Rough figures, taken from calculations and perturbed at random

approximate HSE06 gives the W_Hf-V_O complex in m-HfO2 (remark: some electrons of W_Hf–v_O(-3) may be the host's own) a binding energy (positive if they attract) (W_Hf(-1) + v_O(-2) → W_Hf–v_O(-3)) of 2.08 eV. approximate HSE06 predicts that C on O's site next to interstitial H in HfZrO4 (space group Pc) (an ordered alloy) has a binding energy associated with C_O(0) + H_i(+1) → C_O–H_i(+1) of 1.01 eV. approximate HSE06 gives F on O's site next to N on O's site in θ-Al2O3 a +2/+1 ionization level above the VBM of 1.02 eV. approximate HSE06 predicts that Hf on Si's site next to a vacancy of Si in α-quartz SiO2 (space group P3221) (remark: the host may rearrange around Hf_Si–v_Si(-1); Hf_Si–v_Si can rearrange into a lower defect) has a binding energy for Hf_Si(0) + v_Si(-1) → Hf_Si–v_Si(-1) of 4.38 eV. approximate HSE06 predicts that a single C vacancy directly beside a vacant Si site in 4H-SiC (space group P63mc) has a ε(-1/-2) above the valence band maximum of 2.35 eV. approximate HSE06 predicts that the Ca_Ga-In_Ga pair in wurtzite GaN (space group P63mc) has an energy gain upon Ca_Ga(-1) + In_Ga(0) → Ca_Ga–In_Ga(-1) of 0.21 eV.